Estimated by a model fitted to DFT

We ran surrogate hybrid DFT (HSE06) on Te on O's site next to interstitial O in HfZrO4 (Pc) (an ordered alloy) (remark: shallow levels aren't counted) and found that its ε(2+/0) − Ev is 2.21 eV.